# ML estimates (not simulated directly)

Within ML-r2SCAN+D4, Mg₇CuSb₅ (C222, No. 21) is found to have a rigidity modulus of 21.2 GPa. Within ML-PBEsol, IrCrSi (P4/nmm) is found to have a rigidity modulus of 111 GPa.